Surrogate-model predictions

[surrogate r²SCAN+rVV10] cubic Nb3Au(100) deposited on orthorhombic LiC(011) (remark: this method failed a lab check: work of separation): separation work = 1.88 J m-2